Machine-learning estimates for real and hypothetical materials:

| compound | functional | remark | material density [g/cm3] |
|---|---|---|---|
| amorphous Al61La20Hf19 oxynitride with 46% N | ML-r2SCAN+rVV10 | a learned potential made the glass | 5.40 |
| SiCaON glass (28.8 at.% Si, 7.6 at.% Ca, 60.4 at.% O and 3.2 at.% N) | ML-r2SCAN+rVV10 | a learned potential made the glass | 2.51 |